# ML estimates for known or invented materials (not first-principles results)

Calculations on orthorhombic rubidium gold fluoride RbAuF4 (space group #71) with ML-HSE06 hybrid DFT yield an ε_inf of 2.3. With an ML model of a dielectric-dependent hybrid+SOC, we obtain for β-Al1.5Ga0.5O3/β-Al0.75In0.25GaO3 on β-Al1.25In0.25Ga0.5O3(010) (remark: this method failed a lab check) a CBO (β-Al0.75In0.25GaO3 − β-Al1.5Ga0.5O3) of -1.0 eV. With ML-r2SCAN+rVV10, we obtain for orthorhombic magnesium aluminum hydride MgAlH5 (space group #20) a predicted bandgap of 3.8 eV. With ML-r2SCAN+rVV10, we obtain for orthorhombic calcium tantalum telluride Ca2TaTe4 (space group #55) a bulk modulus B of 42 GPa. With an ML model of a learned potential, we obtain for amorphous 75SiO2–18.1Al2O3–6.9Y2O3 (mol%) a density (d) of 2.7 g cm⁻³. With ML-r2SCAN+rVV10 with HSE06 band edges, we obtain for Cmcm Nb2B3(010) on R-3c Ga2O3(0001), fit 2 (remark: this method failed a lab check) an n-type barrier height of 0.6 eV. Calculations on the (20-1) face of monoclinic Bi3S2Se2 (space group #12) with ML-r2SCAN+rVV10 yield a surface energy σ of 0.3 J m-2. Calculations on tetragonal PtCdAg2 intermetallic (space group #99) with ML-r2SCAN meta-GGA yield a heat of formation of -0.1 eV per atom. With ML-HSE06 hybrid DFT, we obtain for the Cl_O defect in monoclinic calcium oxide CaO2 (space group #15) (remark: further charges may be stable) a (+/0) charge transition level above the VBM of 1.5 eV. Calculations on amorphous Sr60Si30Sc10 oxide with ML-HSE06 hybrid DFT (remark: a learned potential made the glass) yield a predicted electronic gap counting tail states of 4.9 eV. With an ML model of the study of adsorption in HSE06+D4 (starting from r2SCAN's structures), we obtain for the (110) surface of GeS2 (space group Ibam) a HSE06-D4 adsorption energy of CO of -0.1 eV. Calculations on hexagonal SrFe(VO4)2 (space group #194) with ML-r2SCAN+U yield an electron band mass of 6 m0.